Estimated by a model fitted to DFT

At the ML-predicted r2SCAN+rVV10 level, cubic MgSe(100) deposited on cubic RbGeI₃(100) shows a work of interfacial separation of 0.25 J m⁻².

At the ML-predicted r2SCAN+rVV10 level, Fm-3m LaBi(100) on Pnma GeSe(100) (remark: this method failed a lab check: work of separation) shows a work of interfacial separation of 0.67 J m⁻².

At the ML-predicted r2SCAN+rVV10 level, cubic YZn(100) deposited on cubic HoHg(111) shows a work of interfacial separation of 2.52 J m⁻².

At the ML-predicted r2SCAN+rVV10 level, trigonal CaMg₂N₂(0001) deposited on tetragonal CaCrO₄(100) shows a work of interfacial separation of 0.95 J m⁻².